Predictions of a model fitted to DFT

Q: What does ML-r2SCAN+rVV10 give for amorphous Hf57Ta34Zr9 oxide (remark: a learned potential made the glass)?
A: The elastic modulus is 130 GPa.

Task: estimate the ML-DFT-r2SCAN result for melt-quenched amorphous Ti–W–P (63 at.% Ti, 22 at.% W and 15 at.% P) (remark: a learned potential made the glass; the modulus is about 15% above a fully relaxed glass's).
Answer: elastic modulus 141 GPa